Surrogate-model predictions

1. monoclinic HfO$_2$, Ni–Ta complex ($\mathrm{Ni_{i}}$–$\mathrm{Ta_{Hf}}$): ML-estimated DFT-HSE06 binding energy of the complex (energy released on pairing) for Fermi level at the host's own trapped hole's level -1.33 eV